Ca3ZnCdSb6 (P21) | ML-HSE06 | estimated E_gap 0.65 eV
CdBeGe2N4 (Pc) | ML-G0W0 with spin-orbit coupling | estimated E_gap 3.47 eV
Cs4Na2Eu3Re2I16Br4 (P1) | ML-HSE06 | estimated E_gap 1.39 eV
BaTi4Se8 (R-3m, no. 166) | ML-HSE06 | estimated E_gap 0.00 eV
Sr2CrSbO6 (Fm-3m, no. 225) | ML-HSE06 | estimated E_gap 3.30 eV
BaSrLi2Cu6Sb2S11 (P-1, no. 2) | ML-HSE06 | estimated E_gap 1.67 eV
C8H10O3 (P-1) | ML-GW (G₀W₀@r²SCAN) | estimated E_gap 5.99 eV
Hf9CdBiTe3 (P4mm, no. 99) | ML-HSE06 | estimated E_gap 0.00 eV